Machine-learning estimates, not calculations

When TiH2(101)/TiC(100) is calculated with ML-r2SCAN+rVV10, the work of separation is 2.24 J/m².
When I4/mmm ZrAl3(001) on I-42d MgGeP2(110) is calculated with ML-r2SCAN+rVV10 (remark: this method failed a lab check: work of separation), the work of separation is 1.63 J/m².
We ran ML-r2SCAN+rVV10 on AlN(11−20) (wurtzite structure) with a Fe(110) overlayer (remark: this method failed its lab check) and found that its work of separation is 2.57 J/m².
When ThP(100)/YGe(010) is calculated with ML-r2SCAN+rVV10, the work of separation is 2.21 J/m².
We ran ML-r2SCAN+rVV10 on Fd-3m Si(110) on Fd-3m Gd2Sn2O7(110) and found that its work of separation is 1.62 J/m².
We ran ML-r2SCAN+rVV10 on P-3m1 BaMg2P2(10-11) on P63/mmc SrAgP(10-10) and found that its work of separation is 0.83 J/m².
We ran ML-r2SCAN+rVV10 on Cu2ZnSiTe4(001)/Ge(110) and found that its work of separation is 0.84 J/m².
When RbLaSe2(10-14)/RbAu(100) is calculated with ML-r2SCAN+rVV10, the work of separation is 0.44 J/m².
We ran ML-r2SCAN+rVV10 on Ni(001) on ReO3(110) (rhenium trioxide structure) (remark: this method has passed no lab check, and failed one on pairs that react) and found that its work of separation is 1.38 J/m².
When TiAl(001)/CoAl(111) is calculated with ML-r2SCAN+rVV10, the work of separation is 5.36 J/m².
We ran ML-r2SCAN+rVV10 on La(001) on ZnF2(110) (rutile structure) (remark: this method failed a lab check: a work of adhesion's change between two substrates) and found that its work of separation is 2.3 J/m².
When Fd-3m YIr2(110) on Pm-3n Nb3Sn(110) is calculated with ML-r2SCAN+rVV10, the work of separation is 6.59 J/m².
When P63/mmc AuSn(0001) on C2/m NbTe2(10-1) is calculated with ML-r2SCAN+rVV10, the work of separation is 0.74 J/m².
We ran ML-r2SCAN+rVV10 on MgI2(01-11)/BiAlO3(11-20) and found that its work of separation is 0.79 J/m².
When WN(10-10)/TaNi2(110) is calculated with ML-r2SCAN+rVV10, the work of separation is 2.89 J/m².
When WP2(010)/RbN3(101) is calculated with ML-r2SCAN+rVV10 (remark: this method failed a lab check: work of separation), the work of separation is 0.55 J/m².
When Im-3m Li(100) on I-4 Zr3Te(100) is calculated with ML-r2SCAN+rVV10, the work of separation is 1.54 J/m².
When P4/mmm CoPt(101) on R-3m Sr2NBr(0001) is calculated with ML-r2SCAN+rVV10 (remark: this method failed a lab check: work of separation), the work of separation is 0.37 J/m².
We ran ML-r2SCAN+rVV10 on Pt(111)/AgLaOS(102) (remark: this method failed a lab check: work of separation) and found that its work of separation is 1.7 J/m².
When YAg(110)/Zr9S2(101) is calculated with ML-r2SCAN+rVV10, the work of separation is 2.36 J/m².
When NaMgF3(010)/CaCN2(01-12) is calculated with ML-r2SCAN+rVV10, the work of separation is 0.94 J/m².
We ran ML-r2SCAN+rVV10 on PdHg(110)/Ru5Si3(010) and found that its work of separation is 2.68 J/m².
We ran ML-r2SCAN+rVV10 on BAsO4(100)/SrSe(100) and found that its work of separation is 0.45 J/m².
We ran ML-r2SCAN+rVV10 on HoTe(100)/ScS(100) and found that its work of separation is 0.59 J/m².
When MoO2(−101) (tugarinovite structure) with a Mg(0001) overlayer is calculated with ML-r2SCAN+rVV10 (remark: this method has passed no lab check, and failed one on pairs that react), the work of separation is 2.07 J/m².
We ran ML-r2SCAN+rVV10 on LiYF4(112) (scheelite structure) with an Al(111) overlayer (remark: this method failed a lab check: a work of adhesion's change between two substrates) and found that its work of separation is 0.37 J/m².
We ran ML-r2SCAN+rVV10 on SmRh(110)/Nb3S4(10-10) and found that its work of separation is 2.24 J/m².
We ran ML-r2SCAN+rVV10 on LaMg(110)/FeNi(101) and found that its work of separation is 2.84 J/m².
We ran ML-r2SCAN+rVV10 on ZrO2(100) (polar orthorhombic hafnia structure) with a Re(0001) overlayer (remark: this method failed a lab check: a work of adhesion's change between two substrates) and found that its work of separation is 1.82 J/m².
When VN(110) (rock salt structure) with a Tl(0001) overlayer is calculated with ML-r2SCAN+rVV10 (remark: this method has passed no lab check, and failed one on pairs that react), the work of separation is 1.45 J/m².
When Gd2BiO2(001)/YPt2(100) is calculated with ML-r2SCAN+rVV10, the work of separation is 2.93 J/m².
We ran ML-r2SCAN+rVV10 on LaRh2(111)/Co2FeSi(100) and found that its work of separation is 3.99 J/m².